Calculated results with some random noise added

The Te-on-Si substitution as a nearest neighbour of a single Al atom replacing Si in diamond cubic Si in Fd-3m was studied in approximate HSE06, where its association energy for Al_Si(-1) + Te_Si(+2) → Al_Si–Te_Si(+1) equals 1.35 eV.

Within approximate HSE06, a nearest-neighbor pair of Zr substituting for Hf and Ti replacing a Hf atom in HfO2 in Pca21 is found to have a binding energy (positive if they attract) (Ti_Hf(-2) + Zr_Hf(0) → Ti_Hf–Zr_Hf(-2)) of 0.14 eV.